Estimated by a model fitted to DFT

At the estimated r²SCAN+rVV10 level, Pd(110) (Fm-3m) deposited on Ga2O3(0001) (R-3c) (remark: this method failed a lab check: work of separation) shows a work of separation of 1.49 J/m².
According to estimated r²SCAN+rVV10, Pm-3m BaNbO3(111) on R-3m MoB2(10-14) has a work of separation of 2.36 J/m².